Machine-learning estimates, not calculations

formula	space group	case	method	result
4H-SiC	P63mc, No. 186	fluorine–titanium complex (F_i–Ti_C)	ML-estimated HSE06	pairing energy (positive = bound) for (Ti_C-F_i)⁺² from Ti_C⁺¹ + F_i⁺¹ 1.49 eV
α-Al2O3	R-3c, No. 167	lithium–vacancy complex (Li_i–V_O)	estimated HSE06	pairing energy (positive = bound) for neutral pair from neutral constituents 2.6 eV
HfO2	Pca21	Be on Hf's site next to Li on Hf's site	ML-HSE06	pairing energy (positive = bound) for neutral pair from neutral constituents 1.76 eV